Estimated by a model fitted to DFT

ML-predicted r²SCAN+rVV10 gives CuAu (101)/MgB-terminated magnesium diboride (101̄4) (remark: this method has passed no lab check, and failed one on pairs that react) a work of separation W_sep of 2.43 J/m2.